These calculated values have been blurred a little, so none is exact

monoclinic HfO2, nearest-neighbour pair of Y at a site normally held by Hf and W substituting for Hf by approximate HSE06 (remark: some electrons of W_Hf(-3) may be the host's own) -> equilibrium binding energy at the conduction band's bottom -0.56 eV